{"formula": "elpasolite Cs2NaInF6", "xc": "ML-HSE", "reflectivity below the band gap": 0.0365}
{"formula": "Sr2Ag2O3", "sg": "Cc, no. 9", "xc": "ML-r²SCAN+U and HSE06", "reflectivity below the band gap": 0.120}
{"formula": "RaSrNiTeO6", "sg": "F-43m", "xc": "ML-HSE", "reflectivity below the band gap": 0.109}
{"formula": "K2HfSi3O9", "sg": "P63/m, no. 176", "xc": "ML-r²SCAN", "reflectivity below the band gap": 0.0577}
{"formula": "Tl2BeGeTe4", "sg": "I-42m, no. 121", "xc": "ML-HSE", "reflectivity below the band gap": 0.301}
{"formula": "Sr2Al2Se3O2", "sg": "P-3m1, no. 164", "xc": "ML-HSE", "reflectivity below the band gap": 0.122}
{"formula": "CuSnO3", "sg": "P21/c", "xc": "ML-HSE", "reflectivity below the band gap": 0.128}
{"formula": "LiK2AuO2", "sg": "Pnnm, no. 58", "xc": "ML-r²SCAN", "reflectivity below the band gap": 0.088}
{"formula": "TiCuSn", "sg": "F-43m, no. 216", "xc": "ML-r²SCAN", "reflectivity below the band gap": 0.404}
{"formula": "Ba3CaS4", "sg": "Pm", "xc": "ML-HSE", "reflectivity below the band gap": 0.124}
{"formula": "FeP2", "sg": "Pnnm, no. 58", "xc": "ML-r²SCAN", "reflectivity below the band gap": 0.385}
{"formula": "SrCo3(P2O7)2", "sg": "P21/c", "xc": "ML-HSE", "reflectivity below the band gap": 0.0677}
{"formula": "Al11In4Sb5P12", "sg": "P-43m, no. 215", "xc": "ML-HSE", "reflectivity below the band gap": 0.264}
{"formula": "CdBr2", "sg": "R-3m, no. 166", "xc": "ML-r²SCAN and r²SCAN+rVV10", "reflectivity below the band gap": 0.104}
{"formula": "Rb2(H3VO4)(SeO4)", "sg": "Pc, no. 7", "xc": "ML-HSE", "reflectivity below the band gap": 0.0537}
{"formula": "NaCo2P3O10", "sg": "P21/m, no. 11", "xc": "ML-HSE", "reflectivity below the band gap": 0.0620}
{"formula": "Nb4MoO13", "sg": "P1", "xc": "ML-HSE", "reflectivity below the band gap": 0.131}
{"formula": "Mg3TeS2", "sg": "I4122", "xc": "ML-r²SCAN and r²SCAN+rVV10", "reflectivity below the band gap": 0.139}
{"formula": "La3NO3", "sg": "C2/m, no. 12", "xc": "ML-HSE", "reflectivity below the band gap": 0.141}
{"formula": "NaSc(NH2)4", "sg": "C2/c", "xc": "ML-HSE", "reflectivity below the band gap": 0.0582}
{"formula": "In2Sb2O7", "sg": "P21/c, no. 14", "xc": "ML-HSE", "reflectivity below the band gap": 0.124}
{"formula": "K2Hf3O6(O2)", "sg": "Pmmn, no. 59", "xc": "ML-r²SCAN", "reflectivity below the band gap": 0.079}
{"formula": "Ra3MgPtO6", "sg": "R-3c, no. 167", "xc": "ML-r²SCAN", "reflectivity below the band gap": 0.128}
{"formula": "Bi2MgTiO6", "sg": "P21/c", "xc": "ML-r²SCAN", "reflectivity below the band gap": 0.188}